Surrogate-model predictions

* quartz (SiO2) (space group P3221), extra, interstitial Be atom beside a Mg atom occupying a Si site: ML-HSE06 binding energy (positive if they attract) (Mg_Si(-2) + Be_i(+2) → Mg_Si–Be_i(0)) 4.12 eV
* silicon, Zr substituting Si and migrating via a Si vacancy in charge state 0: ML-estimated r2SCAN long-range migration barrier 2.28 eV
* 4H-SiC (space group P63mc), Ag atom occupying a Si site next to a Cl_C substitution: surrogate HSE06 (remark: shallow levels aren't counted) transition level above valence band (-1/-2) 2.94 eV
* monoclinic ZrO2 (space group P21/c), Co_i defect adjacent to one N atom in place of a host O atom: ML-HSE06 (remark: shallow levels aren't counted) energy of the -1/-2 transition above the valence band top 5 eV
* hexagonal La2O3, complex of Si at an O site and an extra, interstitial H atom: ML-estimated HSE06 defect-pair binding energy for Si_O(+4) + H_i(+1) → Si_O–H_i(+5) 0.25 eV
* monoclinic HfO2, Mg_Hf substitutional defect next to a single Be atom replacing Hf: estimated HSE06 pair binding energy at total charge 0 1.46 eV
* θ-Al2O3, Re_Al bound to a nearest-neighbour Al vacancy in the -1 charge state: ML-predicted HSE06 rate-limiting migration barrier 3.3 eV
* rutile GeO2 (space group P42/mnm), Hf atom occupying a Ge site paired with interstitial Cl: ML-HSE06 binding energy (positive if they attract) (between neutral defects) 0.39 eV
* wurtzite GaN (space group P63mc), first-neighbour pair formed by a single Mn interstitial and one Ge atom in place of a host Ga atom: estimated HSE06 (remark: shallow levels aren't counted) transition level for +2/+1 relative to the VBM 1.8 eV
* monoclinic Ga2O3, Be on Ga's site next to P on O's site: ML-HSE06 (remark: shallow levels aren't counted) +4/+2 level below the conduction band minimum 2.19 eV
* wurtzite AlN, Ag_Al-Be_Al pair: ML-predicted HSE06 (remark: shallow levels aren't counted) 0/-1 level relative to the VBM 1.03 eV
* Hf0.5Zr0.5O2 in hafnia's polar orthorhombic form, with Hf and Zr in alternate (001) planes, single Be atom replacing Zr next to the O-on-Zr substitution: estimated HSE06 binding energy (positive if they attract) (between neutral defects) 1.71 eV
* crystalline InGaZnO4, with Ga and Zn ordered in rows, Li_Zn-Sr_In complex: estimated HSE06 binding energy (attraction positive) for Li_Zn(0) + Sr_In(-1) → Li_Zn–Sr_In(-1) 0.21 eV